Machine-learning estimates, not calculations

Within ML-HSE06, a Mn interstitial beside Cl replacing a C atom in 4H-SiC (remark: shallow levels aren't counted) is found to have a +2/+1 thermodynamic level (from VBM) of 2.14 eV.
Within estimated HSE06, one Be atom in place of a host Sn atom next to Cu substituting for Sn in α-SnO [P4/nmm] (remark: shallow levels aren't counted) is found to have a ε(+1/0) above the valence band maximum of 0.1 eV.